Throughout this document, values are a machine-learned model's estimates of what the named functional would produce, not calculations or measurements. Some random noise has been added.

The relaxed work of separation that ML-estimated r2SCAN+rVV10 assigns to Pb(001) bonded to anti-rutile-type Ti2N(111) with 12.5 atoms of S per square nanometre in between (remark: this method has passed no lab check, and failed one on pairs that react) is 0.6 J/m².
Here the impurity-modified work of separation for the W(110)/Ta-ended tungsten carbide-type TaN(10-12) junction incorporating B at an areal density of 3.5 nm^-2 (remark: not checked against measurements) is given by ML-estimated r2SCAN as 5.32 J/m2.
What does ML-estimated r2SCAN give for the relaxed work of separation of Ta(110) deposited over 6.5 Cl atoms per square nanometre on Al-ended 211 MAX-type Ti2AlN(0001) (remark: not checked against measurements)? about 0.10 J/m².
Method: ML-estimated r2SCAN+rVV10; property: interfacial work of separation (both surfaces relaxed, impurity retained by the one that binds it more strongly); structure: the Ag(001)/V-ended cubic perovskite-type SrVO3(001) interface with 6.9e14 Cr atoms per square centimetre (remark: this method has passed no lab check, and failed one on pairs that react); value: 1.8 J/m2.
Next is In(101) in contact with TaN-ended ε-Fe2N-type Ta2N(-12-11) across an interface containing C at an areal density of 11.8 nm^-2 (remark: this method has passed no lab check, and failed one on pairs that react), where ML-estimated r2SCAN+rVV10 puts the relaxed work of adhesion at 0.86 J/m².
The relaxed separation work obtained with ML-estimated r2SCAN+rVV10 for Sn(100)/B-ended ScB2(0001) (aluminium diboride structure) with Zr impurities at 1.2e15 cm⁻² between film and substrate (remark: this method has passed no lab check, and failed one on pairs that react) is 3.3 J/m².
The relaxed film-substrate work of separation that ML-estimated r2SCAN assigns to Co(0001) on delafossite-type PdCoO2(01-12) with 1/4 ML of C trapped beneath the film (remark: not checked against measurements) is 2.2 J/m2.
In the ML-estimated r2SCAN description of CuZn(110) on Zr-ended 211 MAX-type Zr2SnC(0001) with B at 4.1 atoms per nm² between them (remark: not checked against measurements), the film-substrate work of separation (including relaxation, with the impurity remaining on the surface where it is more stable) is about 3.7 J/m2.
At the ML-estimated r2SCAN level, the work of separation (relaxed, with the impurity staying on whichever surface gives the lower energy) for Hf(0001) deposited over 8.2e14 atoms/cm² of B on baddeleyite-type HfO2(111) (remark: not checked against measurements) is about 1.2 J/m2.
Here the relaxed film-substrate work of separation for a film of Pd(111) on polar orthorhombic hafnia-type HfO2(210) with an amount of F equivalent to 1/2 ML at the interface (remark: this method failed a lab check: a work of adhesion's change between two substrates) is given by ML-estimated r2SCAN+rVV10 as 1.5 J/m2.
This section concerns a layer of W(110) on a substrate of LaScO3(100) (orthorhombic perovskite structure) with Cl at a dose of 1.3e15 cm^-2 sandwiched between them (remark: not checked against measurements), whose work of separation in ML-estimated r2SCAN is 0.74 J/m².
Question: For Au(111) on VC(001) (rock salt structure) with 0.67 ML of S between them (remark: not checked against measurements), what is the relaxed adhesion energy (work per area to split the interface, minimized over which surface keeps the impurity) in ML-estimated r2SCAN? Answer: about 0.2 J/m².
The entry for the Cu(001)/Sr-ended cubic perovskite-type SrMoO3(001) interface after the addition of 0.85 ML of N (remark: this method has passed no lab check, and failed one on pairs that react) records the ML-estimated r2SCAN+rVV10 relaxed film-substrate work of separation as 0.5 J/m².
What does ML-estimated r2SCAN give for the work of separation after relaxation of the Co(0001)/Al-ended 211 MAX-type V2AlC(0001) interface after the addition of a sheet density of 6.0e14 C atoms per cm² (remark: not checked against measurements)? 3.84 J/m2.
For reference, the ML-estimated r2SCAN+rVV10 relaxed interfacial work of separation for the Tl(0001)/Ti-ended Ti2AlN(0001) (211 MAX structure) stack with O at 8.1 atoms per nm² between the layers (remark: this method has passed no lab check, and failed one on pairs that react) is about 0.6 J/m2.
